Approximate values from a learned model for possibly hypothetical materials (not simulated directly):

With ML-r2SCAN+rVV10, we obtain for Rh(111) on NaCl(110) (rock salt structure) (remark: this method failed a lab check) a work of separation of 0.67 J/m².
With ML-r2SCAN+rVV10, we obtain for a (20$\bar{2}$1) slab of Y$_{2}$MnBe$_{3}$ intermetallic (P6/mmm) a work function of 3.29 eV.
Calculations on amorphous Dy0.8Si0.2O1.6 on 3C-SiC with ML-r2SCAN with hybrid band edges (remark: a learned potential made the glass; this method failed a lab check; 4f levels left out) yield an electron barrier of 3.04 eV.
With ML-RPBE, we obtain for the (001) surface plane of HoNi₂Si₂ (#139) an adsorption energy of S by RPBE of -2.62 eV.
With ML-DFT-r2SCAN, we obtain for Tl$_{2}$In$_{4}$Ge$_{6}$O$_{21}$ (P4/mnc) a shear modulus of 58 GPa.
With ML-DFT-r2SCAN, we obtain for a-HfO$_{2}$ with a W$_{3}$Cu metal gate (remark: a learned potential made the glass; this method failed a lab check) an effective work function of 3.93 eV.
With ML-r2SCAN+rVV10, we obtain for the (0001) surface of LaPdSb (P63/mmc) a surface energy of 1.34 J/m².
With ML-r2SCAN+rVV10, we obtain for monolayer MoSe2 on W(100) a unrelaxed work of separation of 2.07 J/m².
Calculations on non-crystalline hafnium yttrium aluminum lanthanum oxide (Hf$_{0.6}$Y$_{0.18}$Al$_{0.13}$La$_{0.09}$O$_{1.8}$) with ML-DFT-r2SCAN (remark: a learned potential made the glass) yield a static dielectric constant of 18.6.
Calculations on interstitial H in CuHg3Be3AlTe8 (P-4) with an ML model of the study of a defect (r2SCAN+rVV10, against HSE06's band edges) (remark: further charges may be stable) yield a defect's formation energy in mid-gap, under the growth that favours it of 1.73 eV.
Calculations on a dilute Sb solute in C (P6$_{3}$/mmc) with ML-r2SCAN+rVV10 yield a heat of solution from its element of 7.29 eV.
Calculations on Bi and Ba on each other's sites in bismuth barium telluride (Bi$_{4}$BaTe$_{7}$) (P$\bar{3}$m1) (charge: 0) with ML-r2SCAN+rVV10 yield an energy to exchange two nearby atoms of 0.49 eV.
With ML-r2SCAN+rVV10, we obtain for GeNb$_{2}$Se$_{6}$ (C2/m) a plasma frequency of 2.39 eV.
With ML-DFT-HSE06, we obtain for PtSnMn$_{4}$ intermetallic (C2/m) an estimated band gap of 0.00 eV.
Calculations on the junction between Ba$_{0.5}$Pb$_{0.5}$Zr$_{0.5}$Ti$_{0.5}$O$_{3}$ and LaScO$_{3}$ on Ca$_{0.5}$Pb$_{0.5}$Zr$_{0.5}$Ge$_{0.5}$O$_{3}$(001) with an ML model of a dielectric-dependent hybrid+SOC (remark: this method failed a lab check) yield a hole barrier from the first layer into the second of 0.63 eV.
Calculations on manganese niobium phosphide (MnNb$_{2}$P$_{4}$) (Pn$\bar{3}$) with ML-r2SCAN+rVV10 yield a bulk modulus of 135 GPa.
With an ML model of a learned potential, we obtain for non-crystalline Se-Si-Sb (18 at.% Si and 15 at.% Sb, balance Se) a density of 3.98 g/cm³.
With ML-r2SCAN on a learned potential's paths, we obtain for O vacancy (V_O) diffusion in CeBi₆O₁₂ (P1̄, No. 2) (ion charge: -2, path: the easiest) a migration barrier of 0.76 eV.
With ML-r2SCAN with hybrid band edges, we obtain for an a-Mg$_{0.8}$Hf$_{0.2}$O$_{0.87}$N$_{0.22}$/AlGaAs$_{2}$ gate stack (remark: a learned potential made the glass; this method failed a lab check) an electron barrier of 0.73 eV.
Calculations on rutile IrO$_{2}$(101) on top of cubic CaO(100) with ML-r2SCAN+rVV10 with HSE06 band edges (remark: this method failed a lab check) yield an electron barrier of 3.40 eV.
Calculations on the junction between β-(Al$_{0.625}$Ga$_{0.375}$)$_{2}$O$_{3}$ and β-(Al$_{0.75}$Ga$_{0.25}$)$_{2}$O$_{3}$ on β-Ga$_{2}$O$_{3}$(010) with an ML model of a dielectric-dependent hybrid+SOC (remark: this method failed a lab check) yield a hole barrier from the first layer into the second of 0.07 eV.
With ML-r2SCAN+rVV10 with HSE06 band edges, we obtain for cubic MgAg(110) on top of monoclinic Lu$_{2}$WO$_{6}$(001) (remark: this method failed a lab check) an electron barrier of 0.54 eV.
Calculations on silver neptunium fluoride (Ag$_{3}$NpF$_{8}$) (I4/mmm) with ML-DFT-HSE06 yield an estimated band gap of 0.50 eV.
Calculations on the (201) surface of Y2Ti3B4 (Pmm2) with ML-DFT-r2SCAN yield a surface energy of 1.82 J/m².